| Compound | Space group | Method | Average sound velocity [km s⁻¹] |
|---|---|---|---|
| HgMg2S3 | No. 36 | ML-r²SCAN | 2.42 |
| Cr2Se3S3 | P4/mmm | ML-r²SCAN+rVV10 | 2.87 |
| CdRhDy4 | No. 216 | ML-r²SCAN | 2.01 |
| Rh4La3Ca13O21 | No. 47 | ML-r²SCAN | 3.99 |
| Ca2Yb2Ga5Ni16 | Imm2 | ML-r²SCAN | 2.98 |
| CrIrRhZr | No. 119 | ML-r²SCAN | 2.99 |
| La4TeS5 | C2/m | ML-r²SCAN+rVV10 | 2.39 |
| Ag3Hf | No. 129 | ML-r²SCAN | 1.95 |
| In2Sb2Pd14Au | No. 16 | ML-r²SCAN | 2.29 |
| InMo4GeC2 | No. 187 | ML-r²SCAN | 3.61 |
| Au7Pd | No. 225 | ML-r²SCAN | 1.35 |
| Rh5MgHf4 | No. 123 | ML-r²SCAN | 1.98 |
| Zr2ScGaCuPt2Rh | Imm2 | ML-r²SCAN | 2.48 |
| AlCu2ZrSc4 | No. 166 | ML-r²SCAN | 3.22 |
| Y4SbTe3 | No. 139 | ML-r²SCAN+rVV10 | 2.57 |
| Ir3RuY2 | No. 8 | ML-r²SCAN | 2.58 |
| Ti5Al2Si3Ni5 | No. 121 | ML-r²SCAN | 4.64 |
| Al3Pd4Si | No. 139 | ML-r²SCAN | 2.82 |
| NiGa12Mg6Ca7 | No. 123 | ML-r²SCAN | 2.96 |
| Al4SrTe7 | No. 31 | ML-r²SCAN | 1.66 |
| LaWAgC2 | I-4m2 | ML-r²SCAN | 2.86 |
| Eu4P2O | No. 139 | ML-r²SCAN+rVV10 | 2.54 |
| HfBr2 | P-1 | ML-r²SCAN+rVV10 | 1.77 |
| Zn2Cu2LaNa2Si4 | No. 71 | ML-r²SCAN | 3.37 |